At the ML-r2SCAN level, Ge3Pd4 [R-3] shows a shear modulus G of 34.0 GPa.

At the ML-r2SCAN level, Zr6Sc3Ta3N11 [Pm] shows a shear modulus G of 161 GPa.

According to ML-r²SCAN+U, O25P6PbSi2Ti2 [R-3] has a shear modulus G of 48.6 GPa.

At the ML-r²SCAN+U level, the manganese tungsten oxide Mn2WO6 [P4_2/mnm] shows a shear modulus G of 79 GPa.

At the ML-r2SCAN level, intermetallic Na3Y3Al2 [P6_3/mcm] shows a shear modulus G of 17.8 GPa.

At the ML-r2SCAN level, MgRh2P [Cmcm] shows a shear modulus G of 61 GPa.

At the ML-r2SCAN level, the thallium iron gold selenide Tl6FeAu9Se9 [Cc] shows a shear modulus G of 6.9 GPa.

According to ML-r2SCAN, Zr3Ag4Co2 [P-3m1] has a shear modulus G of 37.7 GPa.

At the ML-r2SCAN level, PSe [Fm-3m] shows a shear modulus G of 34.8 GPa.

At the ML-r2SCAN level, the silver indium arsenide Ag7InAs2 [I4/mmm] shows a shear modulus G of 20.8 GPa.

According to ML-r²SCAN+U, Bi3CrO6 [R3] has a shear modulus G of 35.1 GPa.

At the ML-r²SCAN+U level, the zinc cobalt chromium oxide ZnCoCr4O8 [F-43m] shows a shear modulus G of 80 GPa.

At the ML-r2SCAN level, intermetallic Ca4ZnIn5 [P4/mmm] shows a shear modulus G of 22.6 GPa.

According to ML-r2SCAN, the terbium nickel silicide TbNiSi [Pnma] has a shear modulus G of 63 GPa.

At the ML-r2SCAN level, Ca3Zn2O5 [Pbam] shows a shear modulus G of 65 GPa.

At the ML-r2SCAN level, the holmium iridium silicide Ho8Ir7Si [Pm-3m] shows a shear modulus G of 39.5 GPa.